Machine-learning estimates, not calculations

Task: estimate the surrogate HSE06 result for a nearest-neighbor Ag_{Hf}–Nb_{Hf} pair in monoclinic hafnium oxide.
Answer: pairing energy (> 0 is attractive) for Fermi level at the host's own trapped hole's level -0.19 eV

Q: What does estimated HSE06 give for a nearest-neighbor K_{C}–Si_{C} pair in 4H-silicon carbide in #186 (remark: shallow levels aren't counted)?
A: The (0/+) charge transition level above the VBM is 1.51 eV.

Task: estimate the estimated HSE06 result for Ga on Zr's site next to interstitial Cu in HfZrO4 in Pc (an ordered alloy) (remark: shallow levels aren't counted).
Answer: (2-/0) charge transition level above the VBM 4.9 eV